Estimates, from a fitted model

Columns: ML-estimated Debye temperature [kelvin]; ML-estimated heat of formation [eV/at.]; ML-estimated thermal conductivity [W/(cm K)]; ML-estimated polycrystalline bulk modulus [GPa]; ML-estimated average atomic volume [Å³]
LiPPd2 (Fm-3m): 248, -0.66, 0.278, 115, 13.52
VCrSeO7: 395, -1.73, 0.0327, 51, 13.16
Er2CdAu2: 187, -0.76, 0.177, 91, 22.2
Y3PtB3: 397, -0.79, 0.081, 126, 16.40
NAs: 355, 0.16, 0.192, 49.9, 15.14
La8Mg6Ge9: 311, -0.78, 0.0219, 66, 25.1
Fe7H8S0.9Te0.1: 484, -0.07, 0.077, 101, 8.16
Sc5Cu3: 297, -0.24, 0.065, 77, 19.37
Cu0.95Fe0.05: 340, 0.04, 1.37, 143, 11.85
HfAu2: 214, -0.60, 0.109, 167, 18.02
CaNaSi2: 387, -0.31, 0.061, 38.5, 24.0
ErCoC2: 463, -0.44, 0.126, 177, 11.73
Be3Al2Ge6O18: 602, -2.46, 0.076, 154, 12.03
SiW3 (Pm-3n): 440, -0.13, 0.359, 303, 14.74
TiPd2: 298, -0.58, 0.247, 167, 15.06
Ca9Mg5Au4: 211, -0.43, 0.442, 35.2, 28.7
Hf3F: 269, -1.34, 0.099, 136, 18.21
La2.85Pr0.15Ni2B2N2.9: 329, -1.13, 0.137, 137, 14.30
SrAl0.94Ga0.06Ge (P6/mmm): 261, -0.55, 0.122, 49.2, 25.1
BaCu2SnSe2O2: 241, -1.31, 0.0114, 57, 19.94
Sc3Co2Ge2.88Sn0.12: 415, -0.79, 0.0459, 117, 16.68
Pd0.87Ta0.13: 309, -0.31, 0.370, 206, 14.79
Ti0.95V0.05: 372, -0.01, 0.154, 103, 17.45
Ag3Ni0.6Zn1.4SbO6: 304, -1.10, 0.0210, 130, 12.76